Machine-learning estimates, not calculations

molybdenite (MoS2) (P63/mmc), nearest-neighbor pair of yttrium on the molybdenum site and tin at a molybdenum site by ML-predicted HSE06 => pair binding energy (Sn_Mo(-1) + Y_Mo(-1) → Sn_Mo–Y_Mo(-2)) -0.06 eV
wurtzite ZnO, Mn_Zn–V_Zn complex with charge 0 by surrogate HSE06 => migration barrier 1.54 eV
CaF2 (Fm-3m), first-neighbour pair formed by Cl on the F sublattice and interstitial H by surrogate HSE06 => binding energy of the +1 complex 1.03 eV
4H-SiC, Ge_Si substitutional defect and Nb on the Si sublattice side by side by ML-estimated HSE06 (remark: shallow levels aren't counted) => (+1/0) level measured from the valence band maximum 1.81 eV
theta-Al2O3, nearest-neighbor pair of a vacancy on the Al site and the Al vacancy by estimated HSE06 => neutral complex dissociation energy 1.12 eV
HfZrO4 (Pc), nearest-neighbor pair of interstitial Be and B substituting for Zr, an ordered alloy by ML-predicted HSE06 => charge-conserving binding energy for B_Zr(-1) + Be_i(+2) → B_Zr–Be_i(+1) 1.93 eV
monoclinic HfO2, La_Hf-N_i complex by estimated HSE06 => binding energy with pair and constituents neutral 2.55 eV
cubic GaAs, 1NN complex of Mo on the Ga sublattice with Ca at a site normally held by Ga by ML-predicted HSE06 => binding energy of the pair in charge state +1 0.6 eV
ZrO2 (P42/nmc), Zr-site Si with an adjacent Zr vacancy carrying total charge -4, tetragonal by estimated r2SCAN => migration barrier 2.72 eV
silicon, K atom at an interstitial site next to interstitial Li by surrogate HSE06 => binding energy (positive if they attract) (between neutral defects) -0.27 eV
ZB InP, F_i-N_i pair by ML-predicted HSE06 => binding energy of the -1 complex 0.5 eV
ZrSiO4 (I41/amd), Mg on Si's site next to Na on Zr's site by ML-estimated HSE06 => E_B (neutral) 1.73 eV